| crystal | symmetry | case | theory | remark | result |
|---|---|---|---|---|---|
| C7H9Br4Hg2NO (110) | P-1 | from the bulk band edges | ML-DFT-HSE06 | - | ionization energy 7.2 eV |
| SrRhAg (101) | Imma | - | ML-DFT-r2SCAN | - | work function φ 2.4 eV |
| beta-AgGaO2 | - | Pr on the Ga site | ML-r2SCAN with HSE06 band edges | further charges may be stable; 4f levels left out | (0/+) donor level above the valence band 0.6 eV |
| LiCaBi | F-43m | H in an interstitial position, defect formation energy minimized over growth conditions | ML-r2SCAN with HSE06 band edges | further charges may be stable | formation energy with the Fermi level at midgap 1.2 eV |